Formula	Symmetry	System	Theory	Migration barrier [eV]
Hf3Zr3Ge3PtO11	Immm, #71	oxygen vacancy migration, path: the easiest	ML-r²SCAN on a learned potential's paths	1.37
Ac2SrO4	Pnma, #62	strontium vacancy migration, ion charge: 2, path: the easiest	ML-r²SCAN on a learned potential's paths	0.94
Cu3Hf	Pm-3m, #221	copper hopping between interstitial positions, path: the easiest	ML-r²SCAN on a learned potential's paths	0.10
CaSb2O6	Pnma	O migration by the vacancy mechanism, charge: -2, path: the easiest	ML-r²SCAN on a learned potential's paths	1.01
scandium phosphate (ScPO4)	I4_1/amd, #141	scandium vacancy migration, ion charge: 3, path: the easiest	ML-HSE06 on a learned potential's paths	2.58
Nb2PSe2	R3m, #160	niobium vacancy migration, ion charge: 2, path: the easiest	ML-r²SCAN+rVV10 on a learned potential's paths	2.25
CaTi2O9P2	C2, #5	calcium vacancy migration, ion charge: 2, path: the easiest	ML-HSE06 on a learned potential's paths	2.65
AlTi3N4	Immm, #71	nitrogen vacancy migration, path: the easiest	ML-r²SCAN on a learned potential's paths	2.89
HgAu2SiSe4	I-42m, #121	gold vacancy migration, ion charge: 1, path: the easiest	ML-HSE06 on a learned potential's paths	0.57
InGa2AlO6	Pbcn	Al migration by the interstitial mechanism, charge: 1, path: the easiest	ML-HSE06 on a learned potential's paths	1.40
V2CaRaO7	Pnma, #62	calcium vacancy migration, ion charge: 2, path: the easiest	ML-r²SCAN on a learned potential's paths	1.40
AuBa2As3	Fmmm, #69	barium vacancy migration, path: the easiest	ML-r²SCAN+rVV10 on a learned potential's paths	1.55